Machine-learning estimates, not calculations

At the ML-predicted hybrid DFT (HSE06) level, Be on Hf's site next to Y on Hf's site in monoclinic HfO2 [P21/c] shows a binding energy of the complex for EF at midgap (positive if bound) of -0.08 eV.